# Surrogate-model predictions

According to ML-HSE06+SOC, a Ga₀.₄₃₇₅Al₀.₅₆₂₅Sb/In₀.₅Al₀.₅As₀.₃₁₂₅Sb₀.₆₈₇₅ heterostructure, coherently strained to (001)-oriented In₀.₁₂₅Al₀.₈₇₅Sb (remark: this method failed a lab check) has a conduction band offset Ec(In₀.₅Al₀.₅As₀.₃₁₂₅Sb₀.₆₈₇₅) − Ec(Al₀.₅₆₂₅Ga₀.₄₃₇₅Sb) of -0.34 eV.

At the ML-RPBE level, the (101̄0) face of SnRe₃ (P6₃/mmc) shows a H adsorption energy (RPBE) of -0.46 eV.

According to ML-r2SCAN with HSE06's shift, Nb₂O₅–Ta₂O₅–WO₃ glass (70.8 mol% Nb₂O₅, 17.9 mol% Ta₂O₅, 11.3 mol% WO₃) (remark: a learned potential made the glass; this method failed a lab check) has an estimated E_Tauc of 4.13 eV.

At the ML-r2SCAN+rVV10 with HSE06 band edges level, orthorhombic SrHfO₃(001) contacted by fcc Pb(111) (remark: this method failed a lab check) shows a barrier height ΦBn of 1.89 eV.

According to ML-HSE, the (101) face of silver metaniobate (P4/mbm) (from the bulk band edges) has a VBM depth below vacuum of 7.14 eV.

At the ML-r2SCAN+rVV10 level, TeO₂-Ta₂O₅ glass (molar ratio 89.5:10.5) (remark: a learned potential made the glass) shows a Young's modulus of elasticity of 54 GPa.

At the ML-HSE06+SOC level, In0.6875Al0.0625Ga0.25P/In0.25Ga0.75As0.6875P0.3125 on GaAs(001) (remark: this method failed a lab check) shows a valence band offset Ev(In₀.₆₈₇₅Al₀.₀₆₂₅Ga₀.₂₅P) − Ev(In₀.₂₅Ga₀.₇₅As₀.₆₈₇₅P₀.₃₁₂₅) of -0.36 eV.

According to ML-HSE06+D3, Ga₆InGe₂As₇ (P6₃/m) has an estimated electronic band gap of 0.82 eV.

At the ML-r²SCAN level, the (101̄0) face of Pd₆MgTe₂ (P6̄2m) shows a work function Φ of 4.60 eV.

At the ML-r²SCAN level, CdBeH₄ (Pc) shows a modulus of elasticity in shear of 15.9 GPa.

At the ML-r2SCAN+rVV10 level, trigonal BaMg₂As₂(101̄1) on top of hexagonal CdS(101̄0) (remark: this method failed a lab check) shows a separation work of 0.70 J/m^2.

According to an ML model of a dielectric-dependent hybrid+SOC, a KNb₀.₇₅Ta₀.₂₅O₃/BiInO₃ heterostructure, coherently strained to (001)-oriented BaTiO₃ (remark: this method failed a lab check) has a conduction band offset Ec(BiInO₃) − Ec(KTa₀.₂₅Nb₀.₇₅O₃) of 1.24 eV.